Estimated by a model fitted to DFT

crystal & theory & remark & result \\
\hline
TaTe$_2$(20-1) [C2/m] deposited on PtSe$_2$(0001) [P-3m1] & ML-r2SCAN+rVV10 & - & ideal work of separation (W$_{sep}$) 0.38 J/m² \\
P-6m2 ZrTe(10-11) on Fm-3m CeO2(111) & ML-r2SCAN+rVV10 & this method failed a lab check: work of separation & ideal work of separation (W$_{sep}$) 2.31 J/m² \\
V$_2$GaC(0001) [P6$_3$/mmc] deposited on Pd$_{13}$Te$_3$(111) [Fd-3m] & ML-r2SCAN+rVV10 & - & ideal work of separation (W$_{sep}$) 4.01 J/m² \\
YZn(111) [Pm-3m] deposited on SiSe$_2$(010) [Ibam] & ML-r2SCAN+rVV10 & this method failed a lab check: work of separation & ideal work of separation (W$_{sep}$) 1.96 J/m² \\
Co$_2$MnSi(110) [Fm-3m] deposited on Cr$_3$C$_2$(001) [Pnma] & ML-r2SCAN+rVV10 & - & ideal work of separation (W$_{sep}$) 4.44 J/m² \\
Cmcm TaB(111) on Fm-3m CoSi2(110) & ML-r2SCAN+rVV10 & - & ideal work of separation (W$_{sep}$) 3.89 J/m² \\
Ti$_3$AlN(110) [Pm-3m] deposited on GeTe(100) [Fm-3m] & ML-r2SCAN+rVV10 & this method failed a lab check: work of separation & ideal work of separation (W$_{sep}$) 3.66 J/m² \\
P63mc AlN(10-10) on P-31m Li2ZrF6(10-11) & ML-r2SCAN+rVV10 & - & ideal work of separation (W$_{sep}$) 1.08 J/m² \\
TiSi$_2$(010) [Fddd] deposited on SnSe(010) [Cmcm] & ML-r2SCAN+rVV10 & this method failed a lab check: work of separation & ideal work of separation (W$_{sep}$) 0.97 J/m² \\
WC(11-20) [P-6m2] deposited on CsCuO(010) [Cmcm] & ML-r2SCAN+rVV10 & this method failed a lab check: work of separation & ideal work of separation (W$_{sep}$) 0.62 J/m² \\
interface between Ni(001) and Ti-terminated Ti$_2$SC(0001) & ML-r2SCAN+rVV10 & this method has passed no lab check, and failed one on pairs that react & separation work 5.14 J/m² \\
P42/mnm TaO2(110) on Fd-3m TiW(110) [bcc (110)] & ML-r2SCAN+rVV10 & - & ideal work of separation (W$_{sep}$) 2.91 J/m² \\
LaCu$_2$(10-11) [P6/mmm] deposited on Cu(111) [Fm-3m] & ML-r2SCAN+rVV10 & - & ideal work of separation (W$_{sep}$) 2.62 J/m² \\
TaS$_2$(0001) [P6$_3$/mmc] deposited on BaAg$_2$(011) [Imma] & ML-r2SCAN+rVV10 & - & ideal work of separation (W$_{sep}$) 1.55 J/m² \\
W(110) [Im-3m] deposited on Sr$_2$TiO$_4$(110) [I4/mmm] & ML-r2SCAN+rVV10 & this method failed a lab check: work of separation & ideal work of separation (W$_{sep}$) 1.54 J/m² \\
ZrO$_2$(110) [Pca2$_1$] deposited on Bi$_4$Si$_3$O$_{12}$(110) [I-43d] & ML-r2SCAN+rVV10 & - & ideal work of separation (W$_{sep}$) 1.52 J/m² \\